* Y2AsUS6 (Fdd2): ML-r2SCAN+rVV10 density-of-states mass m_d* for holes 7.4 m0
* CaY2ThTe6 (P-31m): ML-r2SCAN + spin-orbit coupling spin-splitting parameter α of the valence band 0.0000 eV Å
* barium rhenium hydride (Cmcm): ML-DFT (r2SCAN) cohesive energy including spin-orbit coupling 3.13 eV atom⁻¹
* K2ZnFeCl3F3 (Cmcm), at 300 K: ML-r2SCAN+U cutoff frequency for 50% of the phonon heat transport 51.2 1/cm
* Ca2Zr4Sb3C2 (I4/mmm): ML-r2SCAN+rVV10 interband part of Im ε(ω) at a photon energy of 2 eV 10.0
* MgHgIn2 (P4/mmm): ML-r2SCAN+rVV10 energy of cohesion 2.06 eV atom⁻¹
* Ca2LaRuO6 (Pc): ML-r2SCAN and HSE06 elastic constant C11 218 GPa
* AgSn2BiS3 (R-3m): ML-r2SCAN+rVV10 energy of cohesion 3.43 eV atom⁻¹